Machine-learning estimates, not calculations

According to ML-estimated r²SCAN+rVV10, a Li2Te(110)/SnO2(110) junction has a work of separation of 0.9 J/m².
At the ML-estimated r²SCAN+rVV10 level, an Al(110)/HfPdSn(110) junction (remark: this method failed a lab check: work of separation) shows a work of separation of 2.2 J/m².